ML estimates for known or invented materials (not calculations):

When a-Te-Sb-S (23 at.% Sb and 23 at.% S, balance Te) is calculated with ML-r²SCAN+D3 (remark: a learned potential made the glass), the formation energy per atom is -0.02 eV/atom.

We ran ML-r²SCAN on amorphous gallium(III) oxide (remark: a learned potential made the glass) and found that its formation energy per atom is -2.23 eV/atom.

We ran ML-r²SCAN on a-SiLaTaON (18.2 at.% Si, 16.3 at.% La, 4.3 at.% Ta, 40.4 at.% O and 20.8 at.% N) (remark: a learned potential made the glass) and found that its formation energy per atom is -2.62 eV/atom.

When a-SiAlYON (26.1 at.% Si, 9.3 at.% Al, 1.9 at.% Y, 50.2 at.% O and 12.5 at.% N) is calculated with ML-r²SCAN (remark: a learned potential made the glass), the formation energy per atom is -2.56 eV/atom.